Formula  Functional  Remark  Elastic modulus (E) [GPa]
amorphous Si51Ti39Hf10  ML-r2SCAN  a learned potential made the glass; the modulus is about 15% above a fully relaxed glass's  157
amorphous Si76Ca24 oxynitride with 54% N  ML-r²SCAN+rVV10  a learned potential made the glass  133
amorphous Si19.3Zr10.5Al6.5O52.2N11.5  ML-r²SCAN+rVV10  a learned potential made the glass  112
amorphous B21.5Al20.7O46.8N11  ML-r²SCAN+rVV10  a learned potential made the glass  110
amorphous Hf71Sr22C7 oxynitride with 90% N  ML-r²SCAN+rVV10  a learned potential made the glass  123
amorphous B35.1Pb5.5Al5O32.1N22.3  ML-r²SCAN+rVV10  a learned potential made the glass  69
amorphous In8Se81Ta11  ML-r²SCAN+rVV10  a learned potential made the glass  20
lanthanum-calcium-titanium glass (54 at.% La, 34 at.% Ca and 12 at.% Ti)  ML-r2SCAN  a learned potential made the glass; the modulus is about 15% above a fully relaxed glass's  23
amorphous Si58Fe42 oxynitride with 59% N  ML-r²SCAN+rVV10  a learned potential made the glass  147
iron-boron-phosphorus glass (78 at.% Fe, 6 at.% B and 16 at.% P)  ML-r2SCAN  a learned potential made the glass; the modulus is about 15% above a fully relaxed glass's  151
amorphous germanium-antimony-tellurium-selenium (36 at.% Ge, 20 at.% Sb, 22 at.% Te and 22 at.% Se)  ML-r²SCAN+rVV10  a learned potential made the glass  29
amorphous Ge-doped ZnO (15 cation % Ge)  ML-r²SCAN+rVV10  a learned potential made the glass  85